Estimated by a model fitted to DFT

Formula & Space group & Case & Theory & Remark & Result \\
\hline
α-beryllium oxide & - & substitutional Si impurity at the Be site paired with a Fe interstitial (Si_Be–Fe_i) & estimated hybrid DFT (HSE06) & shallow levels aren't counted & transition level above valence band (0/-2) 8.04 eV \\
beta-silicon nitride & - & substitutional Mg impurity at the Si site paired with a substitutional Zr impurity at the Si site (Mg_Si–Zr_Si) & surrogate hybrid DFT (HSE06) & shallow levels aren't counted & transition level above valence band (0/-1) 0.92 eV \\
Ge (germanium) & - & substitutional C atom paired with a Cl interstitial (C_Ge–Cl_i) & estimated hybrid DFT (HSE06) & shallow levels aren't counted & transition level above valence band (+1/0) 0.59 eV \\
GaN (gallium nitride) & - & substitutional Re impurity at the Ga site paired with a Ni interstitial (Re_Ga–Ni_i) & ML-predicted hybrid DFT (HSE06) & shallow levels aren't counted & transition level above valence band (+3/+2) 0.59 eV \\
monoclinic gallium oxide & - & substitutional N impurity at the O site paired with a substitutional Sn impurity at the Ga site (N_O–Sn_Ga) & ML-hybrid DFT (HSE06) & shallow levels aren't counted & transition level above valence band (+2/+1) 1.1 eV \\
polar orthorhombic hafnium oxide & Pca2_1 & substitutional Lu impurity at the Hf site paired with an O self-interstitial (Lu_Hf–O_i) & ML-estimated hybrid DFT (HSE06) & shallow levels aren't counted & transition level above valence band (+2/+1) 0.52 eV \\
molybdenite (molybdenum disulfide) & P6_3/mmc & substitutional Ba impurity at the Mo site paired with a substitutional Zn impurity at the Mo site (Ba_Mo–Zn_Mo) & ML-estimated hybrid DFT (HSE06) & shallow levels aren't counted & transition level above valence band (-1/-2) 0.74 eV \\
α-quartz SiO2 & P3221 & vacancy of O next to interstitial K & estimated hybrid DFT (HSE06) & shallow levels aren't counted & transition level above valence band (+3/+1) 1.79 eV \\
A-type lanthanum oxide & - & substitutional P impurity at the O site paired with a Cu interstitial (P_O–Cu_i) & ML-predicted hybrid DFT (HSE06) & shallow levels aren't counted & transition level above valence band (+6/+4) 2.06 eV \\
hexagonal boron nitride & - & substitutional O impurity at the N site paired with a substitutional Sc impurity at the B site (O_N–Sc_B) & ML-predicted hybrid DFT (HSE06) & shallow levels aren't counted & transition level above valence band (0/-1) 5 eV \\
rutile SnO2 & P42/mnm & As on O's site next to interstitial Ni & ML-hybrid DFT (HSE06) & shallow levels aren't counted & transition level above valence band (+5/+3) 0.74 eV \\
GaP (gallium phosphide) & - & substitutional F impurity at the P site paired with a substitutional Se impurity at the P site (F_P–Se_P) & ML-predicted hybrid DFT (HSE06) & shallow levels aren't counted & transition level above valence band (+3/+1) 0.55 eV \\
zircon (ZrSiO4) & - & substitutional Al impurity at the Si site paired with a Cr interstitial (Al_Si–Cr_i) & ML-predicted hybrid DFT (HSE06) & shallow levels aren't counted & transition level above valence band (-1/-2) 6.27 eV \\
HfZrO4 & Pc & B on Zr's site next to Ti on Hf's site, an ordered alloy & surrogate hybrid DFT (HSE06) & shallow levels aren't counted & transition level above valence band (+3/+2) 0.35 eV \\
cubic diamond (carbon) & - & substitutional As atom paired with a substitutional Zr atom (As_C–Zr_C) & ML-predicted hybrid DFT (HSE06) & shallow levels aren't counted & transition level above valence band (+1/0) 4.4 eV \\
4H-silicon carbide & - & substitutional B impurity at the Si site paired with a substitutional Sc impurity at the C site (B_Si–Sc_C) & surrogate hybrid DFT (HSE06) & shallow levels aren't counted & transition level above valence band (-1/-2) 2.73 eV \\
monoclinic zirconia & - & substitutional B impurity at the Zr site paired with the Zr vacancy (B_Zr–V_Zr) & estimated hybrid DFT (HSE06) & shallow levels aren't counted & transition level above valence band (-3/-5) 2.27 eV \\
InGaZnO4 (IGZO) & P2/m & substitutional Zr impurity at the In site paired with an O self-interstitial (Zr_In–O_i), ordered alloy & ML-predicted hybrid DFT (HSE06) & shallow levels aren't counted & transition level above valence band (+1/-1) 2.35 eV \\
Si (silicon) & - & substitutional O atom paired with a substitutional Sn atom (O_Si–Sn_Si) & ML-hybrid DFT (HSE06) & shallow levels aren't counted & transition level above valence band (+2/+1) 0.21 eV \\
zinc telluride & - & K replacing Zn complexed with F replacing Te & ML-estimated hybrid DFT (HSE06) & shallow levels aren't counted & transition level above valence band (0/-2) 1.86 eV \\
InP (indium phosphide) & - & substitutional Fe impurity at the In site paired with a C interstitial (Fe_In–C_i) & ML-hybrid DFT (HSE06) & shallow levels aren't counted & transition level above valence band (+1/0) 0.87 eV \\
rutile germanium dioxide & P4_2/mnm & substitutional Al impurity at the Ge site paired with a substitutional Ca impurity at the Ge site (Al_Ge–Ca_Ge) & ML-predicted hybrid DFT (HSE06) & shallow levels aren't counted & transition level above valence band (+1/0) 0.42 eV \\
cubic Y2O3 & Ia-3 & Hf on Y's site next to interstitial Li & estimated hybrid DFT (HSE06) & shallow levels aren't counted & transition level above valence band (+2/+1) 4.88 eV \\
HfSiO4 & I41/amd & N on O's site next to Ni on Si's site & surrogate hybrid DFT (HSE06) & shallow levels aren't counted & transition level above valence band (-1/-2) 3.72 eV \\
bixbyite indium oxide & Ia-3 & substitutional N impurity at the O site paired with a substitutional S impurity at the O site (N_O–S_O) & estimated hybrid DFT (HSE06) & shallow levels aren't counted & transition level above valence band (+3/+1) 1.49 eV \\
rutile TiO2 & P42/mnm & Be on Ti's site next to Ga on O's site & ML-estimated hybrid DFT (HSE06) & shallow levels aren't counted & transition level above valence band (-1/-2) 2.69 eV \\
zinc-blende SiGe & - & substitutional Se impurity at the Si site paired with an O interstitial (Se_Si–O_i), ordered alloy & surrogate hybrid DFT (HSE06) & shallow levels aren't counted & transition level above valence band (+1/0) 0.66 eV \\
α-alumina & - & substitutional Li impurity at the Al site paired with the O vacancy (Li_Al–V_O) & surrogate hybrid DFT (HSE06) & shallow levels aren't counted & transition level above valence band (0/-1) 4.63 eV \\
Si2N2O & Cmc21 & Na on Si's site next to Ti on Si's site & ML-estimated hybrid DFT (HSE06) & shallow levels aren't counted & transition level above valence band (0/-1) 1.3 eV \\
cubic scandium oxide & - & substitutional As impurity at the O site paired with a substitutional C impurity at the Sc site (As_O–C_Sc) & surrogate hybrid DFT (HSE06) & shallow levels aren't counted & transition level above valence band (+2/0) 2.45 eV \\
cuprite (cuprous oxide) & - & Ti replacing Cu complexed with B replacing Cu & ML-estimated hybrid DFT (HSE06) & shallow levels aren't counted & transition level above valence band (+2/+1) 0.72 eV \\
AlN (aluminum nitride) & - & substitutional Mo impurity at the Al site paired with a substitutional Sn impurity at the Al site (Mo_Al–Sn_Al) & ML-hybrid DFT (HSE06) & shallow levels aren't counted & transition level above valence band (0/-1) 4.31 eV \\